ML-r²SCAN with HSE06's shift predicts that glassy La34.7Mg6.6O58.7 (remark: a learned potential made the glass; this method failed a lab check) has a predicted optical gap E_opt from Tauc extrapolation of 4.9 eV.